ML-r2SCAN predicts that amorphous SiO2/HfO2 with an oxide layer of 75% Pb and 25% Sn (remark: a learned potential made the glass; this method failed a lab check; the HfO2 is largely crystalline) has a threshold voltage shift of -0.720 V.

ML-r2SCAN predicts that the a-SiO2/a-HfO2 interface with Tl–La oxide interlayer (cation ratio 75:25) (remark: a learned potential made the glass; this method failed a lab check; the HfO2 is largely crystalline) has a threshold voltage shift of -1.061 V.

ML-r2SCAN predicts that the a-SiO2/a-HfO2 interface with Nd–Zr oxide interlayer (cation ratio 75:25) (remark: a learned potential made the glass; this method failed a lab check; the HfO2 is largely crystalline) has a threshold voltage shift of -0.464 V.

ML-r2SCAN gives the a-SiO2/a-HfO2 interface with Y–C oxide interlayer (cation ratio 75:25) (remark: a learned potential made the glass; this method failed a lab check; the HfO2 is largely crystalline) a threshold voltage shift of -0.385 V.

ML-r2SCAN gives the a-SiO2/a-HfO2 interface with Cs–Sr oxide interlayer (cation ratio 75:25) (remark: a learned potential made the glass; this method failed a lab check; the HfO2 is largely crystalline) a threshold voltage shift of -2.056 V.

ML-r2SCAN predicts that the a-SiO2/a-HfO2 interface with Ba–U oxide interlayer (cation ratio 50:50) (remark: a learned potential made the glass; this method failed a lab check; the HfO2 is largely crystalline) has a threshold voltage shift of -0.599 V.

ML-r2SCAN gives the a-SiO2/a-HfO2 interface with Gd–Y oxide interlayer (cation ratio 75:25) (remark: a learned potential made the glass; this method failed a lab check; the HfO2 is largely crystalline) a threshold voltage shift of -0.439 V.

ML-r2SCAN predicts that the a-SiO2/a-HfO2 interface with Ge–Ba oxide interlayer (cation ratio 75:25) (remark: a learned potential made the glass; this method failed a lab check; the HfO2 is largely crystalline) has a threshold voltage shift of -0.517 V.

ML-r2SCAN gives the a-SiO2/a-HfO2 interface with Nb–Ti oxide interlayer (cation ratio 50:50) (remark: a learned potential made the glass; this method failed a lab check; the HfO2 is largely crystalline) a threshold voltage shift of -0.164 V.

ML-r2SCAN gives the a-SiO2/a-HfO2 interface with Gd–U oxide interlayer (cation ratio 75:25) (remark: a learned potential made the glass; this method failed a lab check; the HfO2 is largely crystalline) a threshold voltage shift of -0.306 V.

ML-r2SCAN predicts that amorphous SiO2/HfO2 with an oxide layer of U, at 3.6×10¹⁴ cations/cm² (remark: a learned potential made the glass; this method failed a lab check; the HfO2 is largely crystalline) has a threshold voltage shift of -0.257 V.

ML-r2SCAN predicts that the a-SiO2/a-HfO2 interface with Ce–Sn oxide interlayer (cation ratio 75:25) (remark: a learned potential made the glass; this method failed a lab check; the HfO2 is largely crystalline) has a threshold voltage shift of -0.416 V.

ML-r2SCAN predicts that amorphous SiO2/HfO2 with an oxide layer of 50% Gd and 50% Sm (remark: a learned potential made the glass; this method failed a lab check; the HfO2 is largely crystalline) has a threshold voltage shift of -0.475 V.

ML-r2SCAN predicts that an amorphous SiO2/HfO2 gate stack with 3.6×10¹⁴ cations/cm² in its 50% Al–50% P oxide dipole layer (remark: a learned potential made the glass; this method failed a lab check; the HfO2 is largely crystalline) has a threshold voltage shift of -0.103 V.

ML-r2SCAN predicts that the a-SiO2/a-HfO2 interface with Al–Zr oxide interlayer (cation ratio 50:50) (remark: a learned potential made the glass; this method failed a lab check; the HfO2 is largely crystalline) has a threshold voltage shift of 0.038 V.

ML-r2SCAN predicts that the a-SiO2/a-HfO2 interface with Li–Ti oxide interlayer (cation ratio 50:50) (remark: a learned potential made the glass; this method failed a lab check; the HfO2 is largely crystalline) has a threshold voltage shift of -0.628 V.

ML-r2SCAN gives the amorphous SiO2/HfO2 interface with 10.9×10¹⁴ indium atoms per cm² added as an oxide layer (remark: a learned potential made the glass; this method failed a lab check; the HfO2 is largely crystalline) a threshold voltage shift of -0.168 V.

ML-r2SCAN predicts that the a-SiO2/a-HfO2 interface with Gd–Nb oxide interlayer (cation ratio 75:25) (remark: a learned potential made the glass; this method failed a lab check; the HfO2 is largely crystalline) has a threshold voltage shift of -0.305 V.

ML-r2SCAN gives amorphous SiO2/HfO2 with an oxide layer of 75% Dy and 25% Lu (remark: a learned potential made the glass; this method failed a lab check; the HfO2 is largely crystalline) a threshold voltage shift of -0.346 V.

ML-r2SCAN gives the a-SiO2/a-HfO2 interface with Pa–In oxide interlayer (cation ratio 75:25) (remark: a learned potential made the glass; this method failed a lab check; the HfO2 is largely crystalline) a threshold voltage shift of -0.175 V.

ML-r2SCAN predicts that the a-SiO2/a-HfO2 interface with W–Dy oxide interlayer (cation ratio 50:50) (remark: a learned potential made the glass; this method failed a lab check; the HfO2 is largely crystalline) has a threshold voltage shift of -0.205 V.

ML-r2SCAN gives the a-SiO2/a-HfO2 interface with Ce–W oxide interlayer (cation ratio 75:25) (remark: a learned potential made the glass; this method failed a lab check; the HfO2 is largely crystalline) a threshold voltage shift of -0.487 V.

ML-r2SCAN gives the a-SiO2/a-HfO2 interface with Ba–Sc oxide interlayer (cation ratio 75:25) (remark: a learned potential made the glass; this method failed a lab check; the HfO2 is largely crystalline) a threshold voltage shift of -1.135 V.

ML-r2SCAN gives amorphous SiO2/HfO2 with an oxide layer of 75% Rb and 25% Li (remark: a learned potential made the glass; this method failed a lab check; the HfO2 is largely crystalline) a threshold voltage shift of -1.983 V.